Surrogate-model predictions

Task: estimate the ML-predicted r²SCAN+rVV10 result for a film of Yb(111) on Sc5Si3(0001).
Answer: W_sep 1.88 J/m2

Q: What does ML-predicted r²SCAN+rVV10 give for P63/mcm Hf5Ge3(10-10) on Pca21 CoAsS(010) (remark: this method failed a lab check: work of separation)?
A: The W_sep is 3.12 J/m2.

Q: What does ML-predicted r²SCAN+rVV10 give for a film of Ta2C(01-11) on Ir3Si4(100)?
A: The W_sep is 3.69 J/m2.

Task: estimate the ML-predicted r²SCAN+rVV10 result for a film of NbB2(10-11) on FeAl3Si2(110).
Answer: W_sep 2.53 J/m2